All results below come from a machine-learned surrogate that estimates what the named method would give; none is a calculation or measurement. Some random noise has been added.

For the Sb_Si-Pd_N complex in sinoite (Si2N2O), we find the ML-estimated hybrid DFT (HSE06) binding energy for neutral pair from neutral constituents (isolated defects minus complex) to be 5.1 eV.
Note on carbon substituting for oxygen adjacent to scandium substituting for cerium (CO–ScCe) in fluorite cerium dioxide: pair binding energy (neutral pair from neutral constituents, positive = bound) with ML-estimated hybrid DFT (HSE06) is -0.2 eV.
Using ML-estimated hybrid DFT (HSE06), we find that the pair binding energy for neutral defects (positive if bound) for Li on Y's site next to interstitial Ti in cubic Y2O3 (Ia-3) is about 8.39 eV.
The predicted association energy for neutral pair from neutral constituents (> 0 is attractive) for Bi on O's site next to Ti on Cu's site in Cu2O (Pn-3m), using ML-estimated hybrid DFT (HSE06), is 2.2 eV.
For the binding energy (positive if they attract) (between neutral defects) for the complex formed by a fluorine interstitial and ruthenium on the tin site in α-tin(II) oxide (No. 129), the ML-estimated hybrid DFT (HSE06) value is about 1.2 eV.
We report the ML-estimated hybrid DFT (HSE06) pair stabilization energy (energy saved by combining two neutral defects into a neutral complex) for substitutional P on the W site in the first coordination shell of a vacancy left by a missing Se atom in ML WSe₂ as 1.8 eV.
ML-estimated hybrid DFT (HSE06) | a defect pair of a H interstitial defect and Mo at the W position (H$_{i}$–Mo$_{W}$) in 2H-WSe$_{2}$ | pair binding energy (energy cost of separating the pair) for neutral defects | 1.4 eV
